Hf2AlScAg2Te8 (P2221) was studied in ML-HSE, where its formation enthalpy equals -0.82 eV/atom.
CeCa5Te6 (Amm2) was studied in ML-r²SCAN, where its formation enthalpy equals -1.86 eV/atom.